Estimates for ideal, clean interfaces

Fd-3m NdPt2(110) on Fm-3m Ba2MgWO6(110) by surrogate r2SCAN+rVV10 (remark: this method failed a lab check: work of separation) -> interface separation energy 1.88 J m-2
Im-3m sodium(100)/Fd-3m Pd$_{13}$Te$_{3}$(100) stack by surrogate r2SCAN+rVV10 -> interface separation energy 1.73 J m-2
Hf(0001) on Si3N4(10−10) (α-silicon nitride structure) by surrogate r2SCAN+rVV10 (remark: this method failed its lab check) -> work of interfacial separation per unit area 3.46 J m-2
Pnma CaMnO3(010) on P4/nmm WO3(001) by surrogate r2SCAN+rVV10 -> interface separation energy 0.98 J m-2
P63/mmc Ti(10-10) on I4/mmm Sr4P2O(001) by surrogate r2SCAN+rVV10 (remark: this method failed a lab check: work of separation) -> interface separation energy 1.97 J m-2
CuZn(110) deposited on tantalum(V) nitride (110) (pseudobrookite type) by surrogate r2SCAN+rVV10 (remark: this method failed its lab check) -> work of interfacial separation per unit area 1.19 J m-2
I4/mmm indium(101)/Fd-3m LaNi$_{2}$(111) stack by surrogate r2SCAN+rVV10 -> interface separation energy 2.4 J m-2
Im-3m W(110) on Pm-3m MgPd(110) by surrogate r2SCAN+rVV10 -> interface separation energy 4.02 J m-2
Pnma platinum silicide (011)/Pnnm platinum digermanide (110) stack by surrogate r2SCAN+rVV10 -> interface separation energy 1.94 J m-2
P-3m1 CaO$_{2}$H$_{2}$(0001)/R-3 antimony triiodide (0001) stack by surrogate r2SCAN+rVV10 -> interface separation energy 0.22 J m-2
aluminum(001) deposited on tantalum nitride (11−20) (ε-TaN structure) by surrogate r2SCAN+rVV10 (remark: this method has passed no lab check, and failed one on pairs that react) -> work of interfacial separation per unit area 2.12 J m-2
yttrium(0001) deposited on V-terminated vanadium diboride (0001) (aluminium diboride type) by surrogate r2SCAN+rVV10 (remark: this method has passed no lab check, and failed one on pairs that react) -> work of interfacial separation per unit area 3.28 J m-2